# Learned estimates of DFT results (not calculations)

Q: What does ML-r2SCAN give for a Zr6NbTl4Ga3B10(1 1 2) slab [P-4m2, #115]?
A: The specific surface energy is 1.45 J/m^2.

Q: What does ML-r2SCAN with HSE06's shift give for amorphous 51.2La2O3·14Al2O3·26.4MgO·8.3SiO2 (remark: a learned potential made the glass; this method failed a lab check)?
A: The estimated Tauc optical gap is 5.28 eV.

Q: What does ML-r2SCAN with hybrid band edges give for a-PYO4 on top of Si (remark: a learned potential made the glass; this method failed a lab check)?
A: The conduction-edge offset (insulator relative to the semiconductor) is 2.95 eV.

Q: What does ML-r2SCAN give for a neutral v_{F} center in Br2OF2 [C2/m, #12] (F-rich)?
A: The defect formation energy is 1.82 eV.

Task: estimate the ML-r2SCAN result for NiMnMo4Si2 [R-3m, #166].
Answer: Drude plasma energy ħΩ_p 3.02 eV

Task: estimate the ML-r2SCAN+rVV10 with HSE06 band edges result for ZnGa2O4 (100) [Fd-3m] covered by LiBr (100) [Fm-3m].
Answer: Ev(film) - Ev(substrate) 1.48 eV

Task: estimate the ML-HSE06 + SOC result for ZnO/In0.0625Al0.25Ga0.6875N on ZnO(10−10) (remark: this method failed a lab check).
Answer: Ec(second layer) - Ec(first layer) 0.39 eV

Q: What does ML-r2SCAN+rVV10 give for amorphous Sn11P35Se54 (remark: a learned potential made the glass)?
A: The E is 18.7 GPa.